According to ML-r²SCAN, amorphous Y45Si32Al23 oxide (remark: a learned potential made the glass) has an energy of formation of -3.39 eV per atom.
According to ML-r2SCAN+rVV10, amorphous Ga81Zr19 oxide (remark: a learned potential made the glass) has a mass density of 5.25 g/cc.
At the ML-PBEsol+U level, Mg2CrWO6 in P1 shows an electronic part of the relative permittivity (εel) of 5.75.
At the ML-HSE06 + SOC level, the In₀.₂₅Ga₀.₇₅As₀.₄₃₇₅P₀.₅₆₂₅/In₀.₂₅Al₀.₅₆₂₅Ga₀.₁₈₇₅As heterojunction grown on GaAs(001) (remark: this method failed a lab check) shows a valence band offset ΔEv (positive if lower in In₀.₂₅Al₀.₅₆₂₅Ga₀.₁₈₇₅As) of -0.01 eV.
According to ML-HSE, the PrAuOSe(3 1 1) surface in Cmme (from the bulk band edges) (remark: 4f levels left out) has an ionization potential (IP) of 4.92 eV.
At the ML-r²SCAN level, SrCu3Ti2Ta2O12 in I4/mmm shows a K0 of 207 GPa.
At the ML-r2SCAN+rVV10 level, K₂ScSbTe₄ in P1 shows an electron band mass of 0.59 m_0.
According to ML-HSE, La4HfSe2N3 in I4mm has an estimated VBM–CBM gap of 0.00 eV.
According to ML-r²SCAN, non-crystalline (SnO₂)₀.₆₁(HfO₂)₀.₃₉ (remark: a learned potential made the glass) has an ε(0) of 16.0.
At the ML-r2SCAN+U level, the CrFeO₄(1 1 0) surface in C2/m (from the bulk band edges) shows an ionization potential (IP) of 6.51 eV.
According to ML-r²SCAN, non-crystalline As₂₁C₂₄Se₅₅ (remark: a learned potential made the glass) has an ε(0) of 8.7.
At the ML-r2SCAN+rVV10 level, Ba₂InBiO in P2₁/m (at a temperature of 300 K) shows a lattice thermal conductivity without isotope scattering of 1.75 W m-1 K-1.
At the ML-r²SCAN level, Ac₂GdNi₂Ge₆Ru₄ in P1 shows a resistivity ρ at 300 K of 47 μΩ-cm.
According to ML-r2SCAN with HSE06's shift, non-crystalline 79.5BaO·20.5Nb₂O₅ (remark: a learned potential made the glass; this method failed a lab check) has an estimated Tauc bandgap Eg of 4.73 eV.
At the ML-r²SCAN level, Mn₂MoZn in P4/mmm shows a plasma frequency ωp of 4.05 eV.
According to ML-r2SCAN+rVV10, C₈H₄Cu₃TeN₈ in C2/m has an electron band mass of 6.1 m_0.